Machine-learning estimates, not calculations

Calculations on the C_O–V_O complex with charge 0 in zircon, ZrSiO4 with estimated r2SCAN yield an energy barrier for diffusion (excluding formation) of 2.25 eV.
With ML-estimated r2SCAN, we obtain for P_i(+3) in SiO2 (α-quartz) a migration barrier of 1.19 eV.
Calculations on the +1 state of vacancy-mediated Ag_B (V_B partner) in zinc-blende BAs with surrogate r2SCAN yield a hopping barrier for long-range diffusion of 3.4 eV.
With ML-r2SCAN, we obtain for As migration by the interstitial mechanism in ZrO2 [P21/c] (monoclinic, charge +3) a diffusion barrier of 3.04 eV.
Calculations on vacancy-mediated As_Si (V_Si partner) in charge state -2 in Si (diamond-cubic) with ML-predicted r2SCAN yield an energy barrier for diffusion (excluding formation) of 1.16 eV.
With ML-predicted HSE06, we obtain for In_C with a neighbouring V_C with charge -2 in SiC [P63mc] (4H) a migration barrier of 4.8 eV.
Calculations on the +1 state of Cl on P moving with a neighbouring V_P in zinc-blende InP with ML-r2SCAN yield a hopping barrier for long-range diffusion of 2.21 eV.
Calculations on W(i)(+6) in GaN (wurtzite) with surrogate HSE06 yield a rate-limiting migration barrier of 2.2 eV.